A fitted model's guesses for materials that may not exist (not first-principles results)

[ML-r2SCAN] Bi2PdMg (space group Cmcm, no. 63): electron-phonon resistivity at 300 K = 40 μΩ cm
[ML-r2SCAN] ZnSc3O (space group C2/m, no. 12): electron-phonon resistivity at 300 K = 79 μΩ cm
[ML-r2SCAN] Cs6Na2Mn3W7N18 (space group Pm): electron-phonon resistivity at 300 K = 110 μΩ cm
[ML-r2SCAN] CaNi2Si2 (space group I4/mmm): electron-phonon resistivity at 300 K = 14 μΩ cm
[ML-r2SCAN] SnV3 (space group Pm-3n, no. 223): electron-phonon resistivity at 300 K = 153 μΩ cm
[ML-r2SCAN] InCu2Ta2 (space group P4/nmm, no. 129): electron-phonon resistivity at 300 K = 27 μΩ cm
[ML-r2SCAN] ZrY2La6 (space group P6/mmm, no. 191): electron-phonon resistivity at 300 K = 130 μΩ cm
[ML-r2SCAN] Sc12Ta3N8 (space group P-3m1): electron-phonon resistivity at 300 K = 51 μΩ cm
[ML-PBEsol] Zn2IrY (space group Pnma, no. 62): electron-phonon resistivity at 300 K = 56 μΩ cm
[ML-r2SCAN] Zr5HfN5 (space group C2/m, no. 12): electron-phonon resistivity at 300 K = 40 μΩ cm
[ML-r2SCAN] Ag14CoFe2Ca7Ba7 (space group Pmmm, no. 47): electron-phonon resistivity at 300 K = 53 μΩ cm
[ML-PBEsol with spin–orbit coupling] Bi2InMg4 (space group R-3m): electron-phonon resistivity at 300 K = 43 μΩ cm